Values estimated by a neural network for possibly hypothetical materials

When fluorine at the selenium position in Cs2Se2S in #31 is calculated with an ML model of the study of a defect (r2SCAN, against HSE06's band edges) (remark: further charges may be stable), the E_form (mid-gap Fermi level, growth conditions favoring the defect) is 0.98 eV.
We ran an ML model of the study of a defect (r2SCAN+rVV10, against HSE06's band edges, with one trapped carrier's self-interaction removed) on titanium at the arsenic position in Ag3In2(AsO4)3 in #15 (remark: further charges may be stable) and found that its E_form (mid-gap Fermi level, growth conditions favoring the defect) is 1.42 eV.
When interstitial Li in O in P3121 (in the growth that favours it most) is calculated with ML-r2SCAN+rVV10 with HSE06 band edges (remark: further charges may be stable), the defect formation energy at mid-gap is 1.29 eV.
When interstitial oxygen in RbNaMoO4 in #9 (at the defect's most favorable μ limit) is calculated with ML-r2SCAN with HSE06 band edges (remark: further charges may be stable), the defect formation energy at mid-gap is 2.19 eV.
When tungsten at the molybdenum position in La6MoO12 in #148 (at the defect's most favorable μ limit) is calculated with ML-r2SCAN with HSE06 band edges (remark: further charges may be stable), the defect formation energy at mid-gap is -0.04 eV.
When palladium at the tin position in Zn2Sn2As3P in #5 (at the defect's most favorable μ limit) is calculated with ML-r2SCAN+rVV10 with HSE06 band edges (remark: further charges may be stable), the defect formation energy at mid-gap is 2.09 eV.
We ran ML-r2SCAN with HSE06 band edges on a vacant oxygen site in Ti3Sb4O12 in #220 (at the defect's most favorable μ limit) (remark: further charges may be stable) and found that its defect formation energy at mid-gap is 1.90 eV.
We ran ML-r2SCAN+rVV10 with HSE06 band edges on phosphorus at the sulfur position in PtS2 in #166 (at the defect's most favorable μ limit) (remark: further charges may be stable) and found that its defect formation energy at mid-gap is 1.52 eV.
When an interstitial hydrogen atom in CdZn2BeTe4 in #121 is calculated with an ML model of the study of a defect (r2SCAN+rVV10, against HSE06's band edges) (remark: further charges may be stable), the E_form (mid-gap Fermi level, growth conditions favoring the defect) is 1.84 eV.
When an interstitial sodium atom in In2AsP in #115 is calculated with an ML model of the study of a defect (r2SCAN+rVV10, against HSE06's band edges) (remark: further charges may be stable), the E_form (mid-gap Fermi level, growth conditions favoring the defect) is 0.31 eV.
We ran an ML model of the study of a defect (r2SCAN, against HSE06's band edges) on Ge on P's site in MgP2 in Pna21 (remark: further charges may be stable) and found that its E_form (mid-gap Fermi level, growth conditions favoring the defect) is 1.34 eV.
We ran ML-r2SCAN+rVV10 with HSE06 band edges on interstitial H in BaPdTe in I41md (in the growth that favours it most) (remark: further charges may be stable) and found that its defect formation energy at mid-gap is 0.95 eV.
We ran an ML model of the study of a defect (r2SCAN, against HSE06's band edges) on interstitial Na in Be2GaPN4 in I-4 (remark: further charges may be stable) and found that its E_form (mid-gap Fermi level, growth conditions favoring the defect) is 6.28 eV.
We ran an ML model of the study of a defect (r2SCAN+rVV10, against HSE06's band edges) on an interstitial antimony atom in SnTe in #225 (remark: further charges may be stable) and found that its E_form (mid-gap Fermi level, growth conditions favoring the defect) is 2.29 eV.
When S on Li's site in LiSbS2 in Pnma (in the growth that favours it most) is calculated with ML-r2SCAN with HSE06 band edges (remark: further charges may be stable), the defect formation energy at mid-gap is 1.20 eV.
When Ba on Sr's site in Sr2ZnBiP in P21/m (in the growth that favours it most) is calculated with ML-r2SCAN+rVV10 with HSE06 band edges (remark: further charges may be stable), the defect formation energy at mid-gap is 0.33 eV.